Estimates, from a fitted model

compound | ML-estimated fundamental gap [eV]
Cu<sub>3</sub>Sn<sub>2</sub>O<sub>7</sub> (copper tin oxide) = 2.13
Li<sub>0.4</sub>Na<sub>1.6</sub>TeWO<sub>6</sub> = 3.94
N1 O11 S2 Sb3 = 4.14
HgIn<sub>2</sub>Se<sub>3.64</sub>S<sub>0.36</sub> = 1.39
CsMgF<sub>3</sub> (cesium magnesium fluoride) = 10.45
SnS<sub>0.89</sub>Se<sub>0.11</sub> = 1.08
Ag6 As1 Br1 S5 = 1.39
Ag1 Cl6 Fe1 K3 = 2.85
ZnH2SeO5 = 4.65
K1 P1 S4 Zn1 (space group Pna2<sub>1</sub>, #33) = 3.50
AgBaBiS3 = 1.42
Ga2 K2 S6 Si1 = 3.60
KB15 = 0.58
InAs0.19P0.81 = 1.19
Pd1 Sb2 Se8 Sn1 = 0.79
Rb6Ag5Bi2Ta3S16 = 1.64